Machine-learning estimates, not calculations

polar orthorhombic HfO$_2$ (Pca2$_1$, orthorhombic), Sr-on-Hf substitution paired with an As-on-Hf substitution / estimated hybrid DFT (HSE06) (remark: shallow levels aren't counted) / E$_{CBM}$ - E(3-/5-): 0.92 eV
3C-CSi, diffusion of interstitial N, doubly positive / estimated hybrid DFT (HSE06) / migration barrier: 2.47 eV